Machine-learning estimates, not calculations

## hexagonal La2O3 (space group P-3m1), Na on La's site next to interstitial vanadium (V, which isn't a vacancy)
surrogate DFT-HSE06 results
binding energy (positive if they attract) (Na_La(-2) + vanadium_i(+3) → Na_La–vanadium_i(+1)): 1.67 eV

## diamond cubic Si, Se substitutional paired with a Pd substitutional (SeSi–PdSi)
surrogate DFT-HSE06 results
binding energy (positive if they attract) (between neutral defects): 1.53 eV

## β-Si$_{3}$N$_{4}$, Be interstitial paired with Si-site Ti (Be$_{\mathrm{i}}$–Ti$_{\mathrm{Si}}$)
ML-predicted DFT-HSE06 results
binding energy (positive if they attract) (Fermi level at the conduction band's bottom): 0.37 eV

## C (space group Fd-3m), Au on C's site next to Ge on C's site
estimated DFT-HSE06 results
binding energy (positive if they attract) (Fermi level at mid-gap): 1.35 eV

## cubic GaP, vacancy on the P sublattice paired with Ga-site La (VP–LaGa)
ML-predicted DFT-HSE06 results
binding energy (positive if they attract) (La_Ga(0) + v_P(-3) → La_Ga–v_P(-3)): 1.24 eV

## 2H-MoS$_{2}$, Mo-site Sn paired with S-site I (SnMo–IS)
ML-predicted DFT-HSE06 results
binding energy (positive if they attract) (Fermi level at mid-gap): 1.01 eV

## wurtzite GaN (space group P6$_{3}$mc, No. 186), Ga-site Sr paired with Ga-site Ge (SrGa–GeGa)
ML-predicted DFT-HSE06 results
binding energy (positive if they attract) (Ge_Ga(+1) + Sr_Ga(-1) → Ge_Ga–Sr_Ga(0)): 0.55 eV

## cubic ZnTe, Zn-site Si paired with Te-site I (SiZn–ITe)
surrogate DFT-HSE06 results
binding energy (positive if they attract) (Fermi level at mid-gap): 0.29 eV

## bixbyite Y$_{2}$O$_{3}$, Y-site K paired with Y-site Ge (KY–GeY)
ML-DFT-HSE06 results
binding energy (positive if they attract) (Ge_Y(+1) + K_Y(+1) → Ge_Y–K_Y(+2)): 0.96 eV

## h-BN, B-site Zr paired with antisite B on the N sublattice (ZrB–BN)
surrogate DFT-HSE06 results
binding energy (positive if they attract) (between neutral defects): 2.6 eV

## monoclinic HfO2 (space group P21/c), I on O's site next to interstitial Fe
ML-predicted DFT-HSE06 results
binding energy (positive if they attract) (I_O(+1) + Fe_i(+3) → I_O–Fe_i(+4)): -0.35 eV

## sphalerite-type CdTe, Cu interstitial paired with Te-site O (Cu$_{\mathrm{i}}$–O$_{\mathrm{Te}}$)
ML-estimated DFT-HSE06 results
binding energy (positive if they attract) (O_Te(0) + Cu_i(+1) → O_Te–Cu_i(+1)): 0.14 eV

## quartz (SiO$_{2}$) (space group P3$_{2}$21, No. 154), Na interstitial paired with Si-site Na (Na$_{\mathrm{i}}$–Na$_{\mathrm{Si}}$)
ML-DFT-HSE06 results
binding energy (positive if they attract) (Na_Si(-3) + Na_i(+1) → Na_Si–Na_i(-2)): 3.17 eV

## cuprite Cu$_{2}$O, Cu-site Na paired with Cu-site Be (NaCu–BeCu)
ML-estimated DFT-HSE06 results
binding energy (positive if they attract) (Be_Cu(0) + Na_Cu(0) → Be_Cu–Na_Cu(0)): 0.26 eV

## θ-Al2O3 (space group C2/m), Lu on Al's site next to interstitial Li
ML-predicted DFT-HSE06 results
binding energy (positive if they attract) (Lu_Al(0) + Li_i(+1) → Lu_Al–Li_i(+1)): 0.12 eV

## rutile SnO$_{2}$ (space group P4$_{2}$/mnm, No. 136), O-site S paired with Sn-site Ga (SO–GaSn)
estimated DFT-HSE06 results
binding energy (positive if they attract) (Fermi level at the conduction band's bottom): 0.49 eV

## 4H-SiC (space group P6$_{3}$mc, No. 186), C-site N paired with Si-site Cd (NC–CdSi)
ML-estimated DFT-HSE06 results
binding energy (positive if they attract) (Cd_Si(0) + N_C(+1) → Cd_Si–N_C(+1)): 0.94 eV

## MgO (space group Fm-3m), Ag on Mg's site next to Al on Mg's site
estimated DFT-HSE06 results
binding energy (positive if they attract) (Ag_Mg(+1) + Al_Mg(+1) → Ag_Mg–Al_Mg(+2)): -0.25 eV

## zinc-blende AlAs (space group F-43m), La on Al's site next to Te on As's site
ML-estimated DFT-HSE06 results
binding energy (positive if they attract) (La_Al(0) + Te_As(+1) → La_Al–Te_As(+1)): 0.07 eV

## monoclinic InGaZnO$_{4}$ (space group P2/m, No. 10), vacancy on the Ga sublattice paired with Zn-site P (VGa–PZn), ordered alloy
surrogate DFT-HSE06 results
binding energy (positive if they attract) (Fermi level at mid-gap): 2.89 eV

## 2H-WSe$_{2}$, W-site Nb paired with W-site Ga (NbW–GaW)
estimated DFT-HSE06 results
binding energy (positive if they attract) (Ga_W(-2) + Nb_W(-1) → Ga_W–Nb_W(-3)): -0.89 eV

## HfZrO4 (space group Pc), Sc on Hf's site next to a vacancy of Zr, an ordered alloy
ML-DFT-HSE06 results
binding energy (positive if they attract) (Sc_Hf(-1) + v_Zr(-2) → Sc_Hf–v_Zr(-3)): -0.01 eV

## zircon-type ZrSiO$_{4}$, Be interstitial paired with Zr-site Na (Be$_{\mathrm{i}}$–Na$_{\mathrm{Zr}}$)
ML-predicted DFT-HSE06 results
binding energy (positive if they attract) (between neutral defects): 9.93 eV

## diamond-cubic Ge (space group Fd-3m), Pd on Ge's site next to interstitial Cu
ML-DFT-HSE06 results
binding energy (positive if they attract) (Pd_Ge(-1) + Cu_i(+1) → Pd_Ge–Cu_i(0)): 0.66 eV

## zincblende GaAs (space group F$\bar{4}$3m, No. 216), H interstitial paired with Ga-site Sc (H$_{\mathrm{i}}$–Sc$_{\mathrm{Ga}}$)
ML-DFT-HSE06 results
binding energy (positive if they attract) (between neutral defects): 0.25 eV

## bixbyite In$_{2}$O$_{3}$ (space group Ia$\bar{3}$, No. 206), In-site Zr paired with O-site S (ZrIn–SO)
ML-DFT-HSE06 results
binding energy (positive if they attract) (S_O(+4) + Zr_In(+1) → S_O–Zr_In(+5)): -1.31 eV

## monoclinic Ga$_{2}$O$_{3}$, O-site P paired with Ga-site Li (PO–LiGa)
ML-DFT-HSE06 results
binding energy (positive if they attract) (Li_Ga(-2) + P_O(0) → Li_Ga–P_O(-2)): 0.26 eV

## monoclinic ZrO$_{2}$, Li interstitial paired with O-site S (Li$_{\mathrm{i}}$–S$_{\mathrm{O}}$)
ML-predicted DFT-HSE06 results
binding energy (positive if they attract) (Fermi level at mid-gap): 0.15 eV

## tetragonal HfSiO$_{4}$ (space group I4$_{1}$/amd, No. 141), Hf-site Na paired with Hf-site Mg (NaHf–MgHf)
ML-DFT-HSE06 results
binding energy (positive if they attract) (Mg_Hf(-2) + Na_Hf(-3) → Mg_Hf–Na_Hf(-5)): -1.86 eV

## quartz-type GeO$_{2}$, O-site S paired with Ge-site Mg (SO–MgGe)
ML-predicted DFT-HSE06 results
binding energy (positive if they attract) (Fermi level at the host's own trapped hole's level): 4.18 eV

## ceria (CeO$_{2}$), F interstitial paired with Ce-site Ba (F$_{\mathrm{i}}$–Ba$_{\mathrm{Ce}}$)
surrogate DFT-HSE06 results
binding energy (positive if they attract) (Ba_Ce(-1) + F_i(0) → Ba_Ce–F_i(-1)): 1.28 eV

## zincblende SiGe, K interstitial paired with Ge-site Co (K$_{\mathrm{i}}$–Co$_{\mathrm{Ge}}$), ordered alloy
ML-DFT-HSE06 results
binding energy (positive if they attract) (Co_Ge(-1) + K_i(+1) → Co_Ge–K_i(0)): 0.71 eV